All values below are estimates from a machine-learned model of what the named method would give, not calculations or measurements. Some random noise has been added.

The entry for an interface between Pt (fcc) and Ge(110) containing C on a host lattice site (remark: an idealized interface) records the surrogate r2SCAN solute segregation energy (energy with the dopant at its preferred interface site less that with it in the semiconductor) as -1.4 eV.
What does surrogate r2SCAN give for the best-site segregation energy (interface minus semiconductor interior) of the W interstitial at the boundary between SiGe(001) and a film of Re (remark: an idealized interface)? -2.5 eV.
Within the surrogate r2SCAN approximation, the segregation energy (best interface site versus semiconductor bulk, negative values favour pile-up) for an interface between Ni2Ge and Si(110) containing an extra W atom between lattice sites (remark: an idealized interface) takes the value -2.6 eV.
The table lists the surrogate r2SCAN best-site segregation energy for interstitial Co at the junction of amorphous Al0.6Hf0.4O1.7 and SiGe(001) (remark: an idealized interface; a learned potential made the glass) as -0.9 eV.
Property: bulk-to-interface segregation energy; system: an extra Fe atom between lattice sites at the Mo/Ge(110) interface (remark: an idealized interface); surrogate r2SCAN value: about -3.27 eV.
With exchange and correlation described by surrogate r2SCAN, the interfacial segregation energy for Yb3Ge5 (AlB2 type with ordered vacancies) on SiGe(001) with a single Al interstitial at the interface (remark: an idealized interface) is -3.4 eV.
